Estimates for ideal, clean interfaces

Within ML-predicted r2SCAN+rVV10, a MoSi₂(001)/YB₄(001) junction is found to have an interfacial work of separation of 3.1 J/m². P63/mmc Mg(10-11) on Fd-3m LaPt2(100) was studied in ML-predicted r2SCAN+rVV10, where its interfacial work of separation equals 2.3 J/m². a PdCoO₂(0001)/ZnO(101̄0) junction was studied in ML-predicted r2SCAN+rVV10 (remark: this method failed a lab check: work of separation), where its interfacial work of separation equals 2.4 J/m². a CaGeN₂(001)/NaYS₂(101̄4) junction was studied in ML-predicted r2SCAN+rVV10, where its interfacial work of separation equals 1.5 J/m². a PrMg(100)/YMg(110) junction was studied in ML-predicted r2SCAN+rVV10, where its interfacial work of separation equals 1.6 J/m². P6/mmm TiB2(10-12) on F-43m ScNiSb(110) was studied in ML-predicted r2SCAN+rVV10 (remark: this method failed a lab check: work of separation), where its interfacial work of separation equals 2.7 J/m². Within ML-predicted r2SCAN+rVV10, a Sr₂Nb₂O₇(010)/Cu₃TaSe₄(110) junction is found to have an interfacial work of separation of 0.7 J/m². Within ML-predicted r2SCAN+rVV10, Cmcm BaPd(010) on P21/m NbSe3(10-1) is found to have an interfacial work of separation of 1.1 J/m². Within ML-predicted r2SCAN+rVV10, a TaIr₃(100)/MoP(101̄0) junction is found to have an interfacial work of separation of 4.6 J/m². Within ML-predicted r2SCAN+rVV10, a TmMg(110)/Cu₆Sn₅(001) junction is found to have an interfacial work of separation of 2.7 J/m². P6222 TaGe2(10-10) on P63mc CdS(11-20) was studied in ML-predicted r2SCAN+rVV10 (remark: this method failed a lab check: work of separation), where its interfacial work of separation equals 1.4 J/m². I-42d AgAlS2(101) on C2/c MgGeO3(110) was studied in ML-predicted r2SCAN+rVV10, where its interfacial work of separation equals 1 J/m². Ibam SiSe2(010) on Immm Li2PdO2(001) was studied in ML-predicted r2SCAN+rVV10, where its interfacial work of separation equals 0.3 J/m². Within ML-predicted r2SCAN+rVV10, a ZrSi(001)/Nb₅Si₃(101) junction is found to have an interfacial work of separation of 4.2 J/m². an InPO₄(011)/ZnAl₂Se₄(100) junction was studied in ML-predicted r2SCAN+rVV10, where its interfacial work of separation equals 1.4 J/m². Within ML-predicted r2SCAN+rVV10, a Nb₄N₅(001)/PaIr₃(111) junction is found to have an interfacial work of separation of 2.7 J/m². Within ML-predicted r2SCAN+rVV10, a film of Pt₃Sn(111) on MgWO₄(010) (remark: this method failed a lab check: a work of adhesion's change between two substrates) is found to have an interfacial work of separation of 0.7 J/m². a Pd₂Si(112̄1)/SrCu₂O₂(100) junction was studied in ML-predicted r2SCAN+rVV10 (remark: this method failed a lab check: work of separation), where its interfacial work of separation equals 1.6 J/m². Within ML-predicted r2SCAN+rVV10, P63/mmc Re(0001) on P63/m Nb3S4(10-10) is found to have an interfacial work of separation of 2.2 J/m². P4/mmm NbRu(101) on P42/mnm MgF2(100) was studied in ML-predicted r2SCAN+rVV10 (remark: this method failed a lab check: work of separation), where its interfacial work of separation equals 1.5 J/m². a Pd₂Si(112̄1)/Mg(0001) junction was studied in ML-predicted r2SCAN+rVV10, where its interfacial work of separation equals 2.3 J/m². Within ML-predicted r2SCAN+rVV10, a film of Zr(0001) on Mg-terminated KMgF₃(001) (remark: this method failed a lab check: a work of adhesion's change between two substrates) is found to have an interfacial work of separation of 0.9 J/m². Within ML-predicted r2SCAN+rVV10, Pm-3m TmAu(110) on Pnma NiSi(001) is found to have an interfacial work of separation of 3 J/m². Within ML-predicted r2SCAN+rVV10, a Ti₃O(101̄1)/CoB(001) junction is found to have an interfacial work of separation of 5.3 J/m².